Estimates from a network trained on simulations for materials that may not exist (not simulated directly).

Al₂₀Co₆₁Ta₁₉ metallic glass
functional: ML-DFT-r2SCAN
remark: a learned potential made the glass
mass density (ρ): 9.91 g/cm³

a-Si₀.₄₉Hf₀.₄₄Mg₀.₀₇O₁.₉₃
functional: ML-r²SCAN+rVV10
remark: a learned potential made the glass
mass density (ρ): 5.36 g/cm³

amorphous Y34K34Ta32 oxide
functional: ML-r²SCAN+rVV10
remark: a learned potential made the glass
mass density (ρ): 5.63 g/cm³

amorphous Fe58Co20B22
functional: ML-DFT-r2SCAN
remark: a learned potential made the glass
mass density (ρ): 7.55 g/cm³

a-Zr₀.₄₈Si₀.₂₅Lu₀.₁₇La₀.₁O₁.₈₆₅
functional: ML-r²SCAN+rVV10
remark: a learned potential made the glass
mass density (ρ): 5.44 g/cm³

a-Ta₀.₄₇Bi₀.₂₉P₀.₂₄O₂.₂₁
functional: ML-r²SCAN+rVV10
remark: a learned potential made the glass
mass density (ρ): 6.74 g/cm³

amorphous Hf54W46 oxide
functional: ML-r²SCAN+rVV10
remark: a learned potential made the glass
mass density (ρ): 7.12 g/cm³

a-Mo₅₄O₂₀Zn₂₆
functional: ML-DFT-r2SCAN
remark: a learned potential made the glass
mass density (ρ): 8.50 g/cm³

amorphous Al62Y27Hf9Si2 oxide
functional: ML-r²SCAN+rVV10
remark: a learned potential made the glass
mass density (ρ): 4.45 g/cm³

a-As₆Ge₁₆Se₈Te₇₀
functional: ML-r²SCAN+rVV10
remark: a learned potential made the glass
mass density (ρ): 5.34 g/cm³

B₁₂Co₅₂Fe₁₂Ta₂₄ metallic glass
functional: ML-DFT-r2SCAN
remark: a learned potential made the glass
mass density (ρ): 11.48 g/cm³

amorphous Ni49Ti38Fe13
functional: ML-DFT-r2SCAN
remark: a learned potential made the glass
mass density (ρ): 6.99 g/cm³

a-Bi₀.₄₇Ta₀.₄₂Ti₀.₁₁O₁.₉₇₅
functional: ML-r²SCAN+rVV10
remark: a learned potential made the glass
mass density (ρ): 7.99 g/cm³

amorphous Nb80Al20 oxide
functional: ML-r²SCAN+rVV10
remark: a learned potential made the glass
mass density (ρ): 4.05 g/cm³

a-Ta₀.₄₆Si₀.₃₇B₀.₁₇O₂.₁₄₅
functional: ML-r²SCAN+rVV10
remark: a learned potential made the glass
mass density (ρ): 4.78 g/cm³

a-Ba₀.₇₂Hf₀.₂₈O₁.₂₈
functional: ML-r²SCAN+rVV10
remark: a learned potential made the glass
mass density (ρ): 6.28 g/cm³